Machine-learning estimates, not calculations

Calculations on tetragonal GeO2(110)/CuFeO2(01-12) with estimated r²SCAN+rVV10 yield a work of separation W_sep of 2.05 J/m^2.
Calculations on Zr2N2S(0001)/PbSe(100) with estimated r²SCAN+rVV10 yield a work of separation W_sep of 0.63 J/m^2.
With estimated r²SCAN+rVV10, we obtain for Pd3Te2(010)/Pd3Sn(100) a work of separation W_sep of 2.84 J/m^2.
Calculations on the Al3Sc(111)/Ta-ended Ta2N(0001) interface with estimated r²SCAN+rVV10 (remark: this method has passed no lab check, and failed one on pairs that react) yield a work of separation W_sep of 4.47 J/m^2.
Calculations on Ag(110)/IrGe4(10-11) with estimated r²SCAN+rVV10 yield a work of separation W_sep of 1.66 J/m^2.
Calculations on Im-3m Na(110) on P-3m1 BaMg2Bi2(0001) with estimated r²SCAN+rVV10 (remark: this method failed a lab check: work of separation) yield a work of separation W_sep of 0.5 J/m^2.
Calculations on hexagonal Co(0001)/LaZn5(0001) with estimated r²SCAN+rVV10 yield a work of separation W_sep of 3.25 J/m^2.
With estimated r²SCAN+rVV10, we obtain for ScAl3(111)/MgO(100) (remark: this method failed a lab check: work of separation) a work of separation W_sep of 0.73 J/m^2.
Calculations on the Y(0001)/CeO2(110) interface with estimated r²SCAN+rVV10 (remark: this method failed a lab check: a work of adhesion's change between two substrates) yield a work of separation W_sep of 3.43 J/m^2.
Calculations on CuTe(001)/Pt2Si(101) with estimated r²SCAN+rVV10 yield a work of separation W_sep of 0.86 J/m^2.
Calculations on LiGa(111)/Ta2AlC(0001) with estimated r²SCAN+rVV10 yield a work of separation W_sep of 2.72 J/m^2.
With estimated r²SCAN+rVV10, we obtain for HoHg(111)/Ni3C(01-12) a work of separation W_sep of 3.66 J/m^2.
Calculations on In(110)/ScAs(100) with estimated r²SCAN+rVV10 yield a work of separation W_sep of 0.91 J/m^2.
With estimated r²SCAN+rVV10, we obtain for Sb2Te3(0001)/Cs2PtCl6(111) a work of separation W_sep of 0.24 J/m^2.
Calculations on C2/m CoGe(110) on R-3m RbSmO2(0001) with estimated r²SCAN+rVV10 (remark: this method failed a lab check: work of separation) yield a work of separation W_sep of 0.51 J/m^2.
With estimated r²SCAN+rVV10, we obtain for Pm-3m AuZn(110) on Ama2 Sr2SnS4(010) (remark: this method failed a lab check: work of separation) a work of separation W_sep of 0.65 J/m^2.
Calculations on MgGeN2(100)/AlGaN2(010) [wurtzite (10-10)] with estimated r²SCAN+rVV10 yield a work of separation W_sep of 4.18 J/m^2.
Calculations on CuZn(110) on Sn-ended CaSnO3(010) (orthorhombic perovskite structure) with estimated r²SCAN+rVV10 (remark: this method failed a lab check: a work of adhesion's change between two substrates) yield a work of separation W_sep of 1.52 J/m^2.
Calculations on SiGe(110)/AlAs(100) with estimated r²SCAN+rVV10 yield a work of separation W_sep of 2.1 J/m^2.
With estimated r²SCAN+rVV10, we obtain for MgTe2(100)/AgYTe2(001) a work of separation W_sep of 0.73 J/m^2.
Calculations on Zn3Mo2O9(001)/rhombohedral InSe(0001) with estimated r²SCAN+rVV10 yield a work of separation W_sep of 0.29 J/m^2.
With estimated r²SCAN+rVV10, we obtain for P2O5(100)/AlGaAs2(112) [zincblende (110)] a work of separation W_sep of 0.24 J/m^2.
With estimated r²SCAN+rVV10, we obtain for Sb(0001)/Y4C5(110) a work of separation W_sep of 1.02 J/m^2.
With estimated r²SCAN+rVV10, we obtain for V(110)/hexagonal CdS(0001)B (remark: this method failed a lab check: work of separation) a work of separation W_sep of 3.14 J/m^2.